# ML estimates (not simulated directly)

With ML-r²SCAN+rVV10 with HSE06 band edges, we obtain for Va_Mg in Mg3CoTe4 (space group P-43m, no. 215) (Δμ at the growth limit of lowest defect ΔH_f) (remark: further charges may be stable) a formation energy with the Fermi level at midgap of 1.25 eV.
With ML-r²SCAN+rVV10, we obtain for F-43m ZnTe(110) on P63/mmc AuSn(10-10) (remark: this method failed a lab check) a work of separation per unit area of 0.66 J m-2.
Calculations on a (001)-oriented surface of BaDy2(SeO3)4 (space group P-1, no. 2) (from the bulk band edges) with ML-DFT-r2SCAN (remark: 4f levels left out) yield a VBM depth below vacuum of 6.28 eV.
Calculations on Lu2ZrTa2GeO12 (space group P21/c, no. 14) (300 K) with ML-DFT-r2SCAN yield a lattice thermal conductivity without isotope scattering of 3.7 W/(m K).